Estimates for ideal, clean interfaces

Compound	Functional	Remark	Work of separation [J/m²]
Ni(001)/MoN-ended MoN(112̄0)	ML-r2SCAN+rVV10	this method has passed no lab check, and failed one on pairs that react	3.78
CuBSe₂(110) (I4̄2d)/BaTiO₃(100) (P4mm)	ML-r2SCAN+rVV10	-	0.46
Ta₃B₂(100) (P4/mbm)/BN(110) (F4̄3m)	ML-r2SCAN+rVV10	this method failed a lab check: work of separation	2.16
RbSmO₂(101̄4) (R3̄m)/Cu₂SiSe₃(010) (Cc)	ML-r2SCAN+rVV10	-	0.81